{"compound": "orthorhombic barium strontium telluride (Ba2SrTe3)", "space_group": "Immm", "system": "Sr self-interstitial", "method": "ML-r2SCAN+rVV10 with HSE06 band edges", "remark": "further charges may be stable", "transition level below conduction band (+1/0) [eV]": 0.03}
{"compound": "tetragonal CaAg5In intermetallic", "space_group": "I-4m2", "method": "ML-r²SCAN", "width of hyperbolic range [eV]": 0.000}
{"compound": "tetragonal HfSn intermetallic", "space_group": "I4_1/amd", "method": "ML-r²SCAN", "interband ε2 (0.5 eV)": 53}
{"compound": "monoclinic AsCr2F5", "space_group": "C2/c", "method": "ML-r2SCAN+U", "isochoric specific heat at 298 K [J/(g K)]": 0.627}